Neural-network predictions for materials that may not exist (not calculations)

- Cs2KHfOBr5 (space group I4mm): ML-HSE estimated bandgap energy 4.83 eV
- VON (space group C2): ML-DD-r2SCANH estimated bandgap energy 1.80 eV